ML estimates for known or invented materials (not simulated directly):

1. AgCuGa2S2Se2 [C2], at a temperature of 300 K: ML-r²SCAN+rVV10 phonon thermal conductivity parallel to c 1.4 W m⁻¹ K⁻¹
2. BaW2O6 [C2/m], at a temperature of 300 K: ML-r²SCAN+U phonon thermal conductivity parallel to c 2.2 W m⁻¹ K⁻¹
3. MnSO4 [Cmcm], at 300 K: ML-r²SCAN+U phonon thermal conductivity parallel to c 4 W m⁻¹ K⁻¹
4. GaSc3O6 [P-1], at 300 K: ML-r2SCAN phonon thermal conductivity parallel to c 8 W m⁻¹ K⁻¹